Estimates, from a fitted model

Columns: ML-estimated characteristic Debye temperature [kelvin]; ML-estimated polycrystalline shear modulus [GPa]
Lu$_2$Pb: 180, 33.9
K$_2$SrMnV$_2$O$_8$: 370, 29.4
Cs$_2$SrGeSe$_4$: 150, 9.4
Nb0.4Mo0.6B2: 780, 201
BaCr$_2$P$_2$: 350, 41.4
NdFe₄Si₆: 590, 108
Nb$_{0.8}$Co$_{0.8}$Pd$_{0.2}$Sb: 330, 65
K$_{0.9}$Pr$_{0.1}$B$_{5.67}$: 790, 90
ErP$_2$C$_2$: 320, 39.2
NaMn$_3$Sb$_4$O$_{12}$: 460, 65
V2Ni: 440, 70
Ba$_3$ZnAs$_5$F$_{25}$: 240, 14.3
Zr$_3$SiC$_2$: 600, 123
NaDy(WO$_4$)$_2$: 330, 40.7
Sc$_{0.06}$Zr$_{0.94}$: 280, 35.3
Mo$_5$Si$_{0.94}$Sn$_{0.06}$B$_2$: 510, 147
Sr$_3$ZnTiO$_6$: 420, 63
HoGe₂Rh: 270, 46.4
Tb$_3$MnBi$_5$: 150, 20.3
LaFe$_2$Co: 240, 28.4
Pr$_7$Pt$_3$ [P6$_3$mc, no. 186]: 160, 17.0
NaCr$_2$S$_2$: 290, 22.9
BaPdGa$_3$ [I4mm, no. 107]: 250, 31.3
NbVSn: 350, 72